# Properties predicted by machine learning for known or invented materials (not calculations)

We ran ML-r²SCAN+rVV10 on C₁₀H₈MgCl₂I₂N₂ in P2₁/c and found that its elastic tensor component C12 is 8 GPa.